Provenance: each value below was estimated by a machine-learned model emulating the named method, and none was calculated or measured. Some random noise has been added.

In this work, the interfacial dopant segregation energy for zinc at a site normally held by Ge at the buried interface of NiGe-covered Ge(100) (remark: an idealized interface) at the ML-predicted DFT-r2SCAN level is -0.6 eV.
ML-predicted DFT-r2SCAN predicts the interfacial segregation energy for interstitial cobalt at the interface between VGe₂ and SiGe(110) (remark: an idealized interface) to be about -1.6 eV.
Using ML-predicted DFT-r2SCAN, we find that the segregation energy per dopant atom for selenium on the Si sublattice sitting between the Li film and the Si(100) surface (remark: an idealized interface) is -4.5 eV.
Checked the ML-predicted DFT-r2SCAN best-site segregation energy (interface minus semiconductor interior) for substitutional zinc sitting between the HfIr₃ film and the SiGe(110) surface (remark: an idealized interface) and got about -1.25 eV.
The ML-predicted DFT-r2SCAN functional places the minimum segregation energy (interface minus semiconductor interior, at the most favourable site) for nitrogen substituting for Si at the Si(100) face beneath a layer of ScZn (remark: an idealized interface) at about -4.14 eV.
ML-predicted DFT-r2SCAN predicts the segregation energy for the amorphous Ga₂O₃/Ge(100) interface with substitutional phosphorus (remark: an idealized interface; a learned potential made the glass) to be -1.3 eV.
Modelling silicon at a site normally held by Ge where Zr₅Ge₃ (Mn5Si3 type) meets Ge(111) (remark: an idealized interface) with ML-predicted DFT-r2SCAN, one finds that the interface segregation energy is 0.0 eV.
The predicted dopant segregation energy (positive if the dopant prefers the semiconductor interior to every interface site) for the WP₂ (relaxed from COD 1537273)/Si(111) interface with substitutional tellurium on the Si site (remark: an idealized interface), using ML-predicted DFT-r2SCAN, is about -1.3 eV.
Turning to amorphous HfO₂ on Si₃Ge(001) with an extra hydrogen atom between lattice sites at the interface (remark: an idealized interface; a learned potential made the glass), the ML-predicted DFT-r2SCAN segregation energy per dopant atom amounts to about -1.40 eV.
Here the interfacial segregation energy (energy at the preferred interface site, taking the semiconductor interior as zero) for carbon at a site normally held by Si at the interface of Si(100) with an overlayer of Zr₅Pb₃ (remark: an idealized interface) is given by ML-predicted DFT-r2SCAN as -0.74 eV.
System: substitutional phosphorus on the Si site at the boundary between Si(110) and a film of Ta₅B₆ (remark: an idealized interface); functional: ML-predicted DFT-r2SCAN; bulk-to-interface transfer energy (dopant energy at the best interface site minus that in the semiconductor): about -1.5 eV.
The ML-predicted DFT-r2SCAN functional places the segregation energy (final minus initial energy as the dopant leaves the semiconductor interior for the best interface site) for the Ni₂Ge (Co2Si type)/Si(110) interface with antimony occupying one Si site (remark: an idealized interface) at about -0.6 eV.
Density functional theory with ML-predicted DFT-r2SCAN puts the solute segregation energy (energy with the dopant at its preferred interface site less that with it in the semiconductor) for an interface between Ta₂B and Si(110) containing one aluminum atom in place of a host Si atom (remark: an idealized interface) at -1.29 eV.
Our ML-predicted DFT-r2SCAN estimate of the segregation energy (best interface site versus semiconductor bulk, negative values favour pile-up) for one nickel atom in an interstitial position at the Zr₃Si₂/Ge(110) interface (remark: an idealized interface) is -1.6 eV.
ML-predicted DFT-r2SCAN segregation energy (minimum dopant energy over interface sites minus its energy within the semiconductor) for gallium occupying one Ge site at the plane of contact between amorphous Al₀.₈Y₀.₂O₁.₅ and Ge(100) (remark: an idealized interface; a learned potential made the glass): -0.5 eV.
ML-predicted DFT-r2SCAN puts the interface segregation energy (referenced to the dopant inside the semiconductor, negative if the best interface site attracts it) for interstitial vanadium at the Si(110) face beneath a layer of HfGe (remark: an idealized interface) at about -2.7 eV.
